Estimates from a network trained on simulations (not calculations):

With ML-HSE06 + spin-orbit coupling, we obtain for the interface of InAs0.1875P0.75Sb0.0625 with In0.75Al0.25P on a (110) In0.012Al0.988As substrate (remark: this method failed a lab check) a conduction band offset ΔEc (positive if lower in InAs0.1875P0.75Sb0.0625) of 0.48 eV. Calculations on the interface of Zn0.4375Cd0.5625Se with Zn0.25Cd0.125Mg0.625Se on a (001) Zn0.375Cd0.625Se substrate with ML-HSE06 + spin-orbit coupling (remark: this method failed a lab check) yield a conduction band offset ΔEc (positive if lower in Zn0.4375Cd0.5625Se) of 0.65 eV. With ML-HSE06 + spin-orbit coupling, we obtain for the interface of In0.5625Al0.3125Ga0.125As with GaN0.75Sb0.25 on a (001) In0.25Ga0.75As substrate (remark: this method failed a lab check) a conduction band offset ΔEc (positive if lower in In0.5625Al0.3125Ga0.125As) of 0.15 eV. With ML-HSE06 + spin-orbit coupling, we obtain for Zn0.875Cd0.125S0.625Te0.375/In0.5Al0.5P on GaAs(001) (remark: this method failed a lab check) a conduction band offset ΔEc (positive if lower in Zn0.875Cd0.125S0.625Te0.375) of 0.05 eV. Calculations on the interface of Al0.875Ga0.125N with In0.1875Al0.1875Ga0.625N on a (0001) GaN substrate with ML-HSE06 + spin-orbit coupling (remark: this method failed a lab check) yield a conduction band offset ΔEc (positive if lower in Al0.875Ga0.125N) of -1.41 eV. With ML-HSE06 + spin-orbit coupling, we obtain for the interface of InAs0.9375P0.0625 with GaSb on a (001) GaSb substrate (remark: this method failed a lab check) a conduction band offset ΔEc (positive if lower in InAs0.9375P0.0625) of 0.85 eV. With ML-HSE06 + spin-orbit coupling, we obtain for the interface of InP with In0.25Al0.75As on a (110) InAs0.25P0.75 substrate (remark: this method failed a lab check) a conduction band offset ΔEc (positive if lower in InP) of 0.46 eV. With ML-HSE06 + spin-orbit coupling, we obtain for In0.5625Al0.4375P/ZnSe on GaAs(001) (remark: this method failed a lab check) a conduction band offset ΔEc (positive if lower in In0.5625Al0.4375P) of -0.14 eV.